{"compound": "melt-quenched amorphous gallium-germanium-tellurium-sulfur (9 at.% Ga, 9 at.% Ge, 52 at.% Te and 30 at.% S)", "method": "ML-DFT-HSE06", "remark": "a learned potential made the glass", "estimated electronic band gap ignoring tail states [eV]": 1.47}
{"compound": "melt-quenched amorphous gallium-silicon-selenium (17 at.% Ga, 16 at.% Si and 67 at.% Se)", "method": "ML-DFT-HSE06", "remark": "a learned potential made the glass", "estimated electronic band gap ignoring tail states [eV]": 2.44}
{"compound": "amorphous Ge32Ga9Se37S22", "method": "ML-DFT-HSE06", "remark": "a learned potential made the glass", "estimated electronic band gap ignoring tail states [eV]": 2.27}
{"compound": "melt-quenched amorphous Si32.1Ta3Al1.8O40.4N22.7", "method": "ML-DFT-r2SCAN", "remark": "a learned potential made the glass", "estimated E_g (with band tails) [eV]": 2.59}